Neural-network predictions for known or invented materials (not simulated directly)

Formula; Space group; Functional; Static k value
Ca₂Mg₂CuNiGe₄O₁₄; C2/c; ML-r²SCAN; 10.2